tetragonal AuSn3Se4 (space group I4/mmm) by ML-r2SCAN+rVV10 -> shear modulus 23 GPa
Si(100) with a Nb5Te4 overlayer, with interfacial P by ML-r2SCAN with HSE06 band edges (remark: this method failed a lab check) -> electron barrier 0.4 eV
monoclinic LaBi3S6 (101) (space group P21/m) by ML-r2SCAN+rVV10 -> ionization energy 5.6 eV
KRb2Li6TcMo3O16 (space group P21), N on O's site by ML-HSE (remark: further charges may be stable) -> transition level above valence band (0/-1) 1.5 eV
stack with a mixed oxide of tungsten (75%) and strontium (25%) between amorphous SiO2 and amorphous HfO2 by ML-r²SCAN (remark: a learned potential made the glass; this method failed a lab check; the HfO2 is largely crystalline) -> threshold shift -0.50 V
cubic BiPtSe (space group P213) by ML-PBEsol with spin–orbit coupling -> phonon-limited resistivity at 300 K 54 μΩ cm
hexagonal Ni7B3 (11-20) (space group P63mc) by ML-r²SCAN -> adsorption energy of CO by r2SCAN -2.1 eV
hexagonal YCu5 (10-10) (space group P6/mmm) by ML-r²SCAN -> surface energy 1.5 J/m2